Estimated by a model fitted to DFT

{"formula": "hexagonal ZrB2(0001)/hexagonal NbSe2(0001) interface", "xc": "estimated r²SCAN+rVV10", "work of separation W_sep [J/m²]": 2.84}
{"formula": "γ-Ni(100)/cubic GaAs(100) interface", "xc": "estimated r²SCAN+rVV10", "remark": "this method failed a lab check: work of separation", "work of separation W_sep [J/m²]": 3.25}
{"formula": "orthorhombic CaTi2O4(001)/β-Co(110) interface", "xc": "estimated r²SCAN+rVV10", "work of separation W_sep [J/m²]": 2.45}
{"formula": "Pt3Sn(111) in contact with SnO2(110) (rutile type)", "xc": "estimated r²SCAN+rVV10", "remark": "this method failed a lab check: a work of adhesion's change between two substrates", "work of separation W_sep [J/m²]": 1.39}
{"formula": "rhombohedral Ti5Al2C3(0001)/rhombohedral NaYS2(10-14) interface", "xc": "estimated r²SCAN+rVV10", "remark": "this method failed a lab check: work of separation", "work of separation W_sep [J/m²]": 1.58}
{"formula": "tetragonal Ti5Se4(110)/tetragonal Hf3Si2(100) interface", "xc": "estimated r²SCAN+rVV10", "work of separation W_sep [J/m²]": 2.74}
{"formula": "tetragonal Mo2B(001)/tetragonal Cu2CdSnS4(001) interface", "xc": "estimated r²SCAN+rVV10", "remark": "this method failed a lab check: work of separation", "work of separation W_sep [J/m²]": 3.19}
{"formula": "cubic Ta3Al2C(100)/monoclinic Nb2Se(001) interface", "xc": "estimated r²SCAN+rVV10", "work of separation W_sep [J/m²]": 2.38}
{"formula": "R-3m Pt3Te4(0001) on Pnma PdGe(011)", "xc": "estimated r²SCAN+rVV10", "work of separation W_sep [J/m²]": 0.94}
{"formula": "Mo(110) on SrMoO3(110) (cubic perovskite structure)", "xc": "estimated r²SCAN+rVV10", "remark": "this method has passed no lab check, and failed one on pairs that react", "work of separation W_sep [J/m²]": 2.9}
{"formula": "tetragonal MgF2(110)/cubic Rb2PtCl6(100) interface", "xc": "estimated r²SCAN+rVV10", "work of separation W_sep [J/m²]": 0.18}
{"formula": "cubic Mo3Ga(111)/cubic NiMnSb(111) interface", "xc": "estimated r²SCAN+rVV10", "work of separation W_sep [J/m²]": 4.29}
{"formula": "NaCl-type PaN(111)/hexagonal MoTe2(0001) interface", "xc": "estimated r²SCAN+rVV10", "remark": "this method failed a lab check: work of separation", "work of separation W_sep [J/m²]": 1.89}
{"formula": "orthorhombic Sr2In2O5(100)/orthorhombic Ba2In2O5(100) interface", "xc": "estimated r²SCAN+rVV10", "work of separation W_sep [J/m²]": 4.5}
{"formula": "orthorhombic Ru5Si3(010)/hexagonal NbB2(11-20) interface", "xc": "estimated r²SCAN+rVV10", "work of separation W_sep [J/m²]": 4.29}
{"formula": "cubic TiCoSb(110)/tetragonal CuInSe2(101) interface", "xc": "estimated r²SCAN+rVV10", "work of separation W_sep [J/m²]": 1.44}
{"formula": "MgCu2-type NdPt2(111)/β-Li3Sb(111) interface", "xc": "estimated r²SCAN+rVV10", "remark": "this method failed a lab check: work of separation", "work of separation W_sep [J/m²]": 1.78}
{"formula": "CrB-type TaB(010)/tetragonal Hf3Ge2(100) interface", "xc": "estimated r²SCAN+rVV10", "work of separation W_sep [J/m²]": 4.66}
{"formula": "rhombohedral Bi(0001)/cubic PbTe(111) interface", "xc": "estimated r²SCAN+rVV10", "remark": "this method failed a lab check: work of separation", "work of separation W_sep [J/m²]": 0.43}
{"formula": "Hf(0001) on TiAl-ended Ti3AlC(111) (antiperovskite structure)", "xc": "estimated r²SCAN+rVV10", "remark": "this method has passed no lab check, and failed one on pairs that react", "work of separation W_sep [J/m²]": 3.88}
{"formula": "P63/mmc BN(0001) on F-43m CuI(111)B", "xc": "estimated r²SCAN+rVV10", "work of separation W_sep [J/m²]": 0.26}
{"formula": "Ni(111) in contact with OsO2(110) (rutile type)", "xc": "estimated r²SCAN+rVV10", "remark": "this method has passed no lab check, and failed one on pairs that react", "work of separation W_sep [J/m²]": 2.48}
{"formula": "cubic TbHg(111)/hexagonal SrPd5(11-21) interface", "xc": "estimated r²SCAN+rVV10", "work of separation W_sep [J/m²]": 3.31}
{"formula": "cubic SrO(100)/rhombohedral NiTiO3(0001) interface", "xc": "estimated r²SCAN+rVV10", "work of separation W_sep [J/m²]": 1.59}